orthorhombic CsPdBr3 (space group #72) was studied in ML-r2SCAN+rVV10, where its compressional wave velocity equals 2.1 km/s. Within ML-r²SCAN, orthorhombic Ta5Bi (space group #65) is found to have a compressional wave velocity of 3.9 km/s. Within ML-r2SCAN+rVV10, CsCrPuS3 (space group P-6m2) is found to have a compressional wave velocity of 3.8 km/s. cubic La2Pd6H (space group #225) was studied in ML-r²SCAN, where its compressional wave velocity equals 4.1 km/s. orthorhombic ZnMnOS (space group #36) was studied in ML-r²SCAN, where its compressional wave velocity equals 5.4 km/s. monoclinic La2YGe (space group #11) was studied in ML-r²SCAN, where its compressional wave velocity equals 3.6 km/s. Within ML-r²SCAN, tetragonal SrNi2GeP (space group #107) is found to have a compressional wave velocity of 4.7 km/s. rhombohedral MgPt3(ZnO4)6 (space group #146) was studied in ML-r²SCAN, where its compressional wave velocity equals 5.1 km/s. Within ML-r²SCAN, tetragonal BaTiPdO4 (space group #107) is found to have a compressional wave velocity of 5.8 km/s. Within ML-r2SCAN+rVV10, Y2GeSe (space group I41/amd) is found to have a compressional wave velocity of 5.1 km/s. Within ML-r²SCAN, triclinic Mg5Rh4Ga2 (space group #2) is found to have a compressional wave velocity of 5.1 km/s. Within ML-r²SCAN, orthorhombic ScMg2Pt2 (space group #59) is found to have a compressional wave velocity of 4.0 km/s.